Machine-learning estimates, not calculations

crystal & theory & work of separation per unit area [J/m²] \\
\hline
Mo$_2$N (001)/K (110) & ML-predicted r²SCAN+rVV10 & 0.84 \\